Within ML-DFT-r2SCAN, a neutral Ge vacancy in TiGe2 in P6222 (Ge-rich) is found to have a defect formation energy of 1.57 eV. A neutral vacant H site in Li<sub>2</sub>PtH<sub>4</sub> in I4/mmm, tetragonal (hydrogen-rich environment) was studied in ML-DFT-r2SCAN, where its defect formation energy equals 1.01 eV. A neutral vacant S site in PdV<sub>2</sub>Se<sub>2</sub>S<sub>4</sub> in C2/m, monoclinic (sulfur-rich environment) was studied in ML-DFT-r2SCAN, where its defect formation energy equals 1.32 eV. A neutral vacant O site in Mg<sub>3</sub>Fe<sub>2</sub>O<sub>7</sub> in Cmc2<sub>1</sub>, orthorhombic (oxygen-rich environment) was studied in ML-r²SCAN+U, where its defect formation energy equals 0.91 eV. Within ML-DFT-r2SCAN, a neutral vacancy on the O sublattice in PdLaO2 in P63/mmc (O-rich) is found to have a defect formation energy of 3.56 eV. A neutral Ru vacancy in SrRu6O12 in P4/n (Ru-rich) was studied in ML-DFT-r2SCAN, where its defect formation energy equals 1.94 eV. Within ML-DFT-r2SCAN, a neutral vacant Ru site in CaRu<sub>2</sub>Ga<sub>3</sub> in P6/mmm, hexagonal (ruthenium-rich environment) is found to have a defect formation energy of 0.50 eV. Within ML-DFT-r2SCAN, a neutral N vacancy in Al2InN in P63/mmc (N-rich) is found to have a defect formation energy of 3.81 eV.